Estimated by a model fitted to DFT

Q: What does estimated r2SCAN+rVV10 give for TaRu(111)/SrPd2(110)?
A: The work of separation is 3.61 J/m².

Task: estimate the estimated r2SCAN+rVV10 result for a Ni(111) coating on Re-terminated rhenium diboride-structured ReB2(0001) (remark: this method has passed no lab check, and failed one on pairs that react).
Answer: work of separation 5.16 J/m²

Q: What does estimated r2SCAN+rVV10 give for Fm-3m Pd(100) on R32 Ni3S2(10-11)?
A: The work of separation is 2.82 J/m².

Task: estimate the estimated r2SCAN+rVV10 result for a RuAl(110) coating on scheelite-structured CaMoO4(001) (remark: this method failed a lab check: a work of adhesion's change between two substrates).
Answer: work of separation 1.21 J/m²